| formula | symmetry | theory | result |
|---|---|---|---|
| Sn3Mn8K29O36 | No. 2 | ML-r2SCAN+U | mdh* 9.8 m₀ |
| MoFe2O6 | No. 109 | ML-r2SCAN+U and HSE06 | maximum e31,f 0.80 C/m2 |
| Bi6HgLaRbTe12 | No. 4 | ML-r2SCAN + spin-orbit coupling | spin splitting ΔCB 59.1 meV |
| Pt3LiO6 | No. 65 | ML-r2SCAN meta-GGA | B/G ratio 2.96 |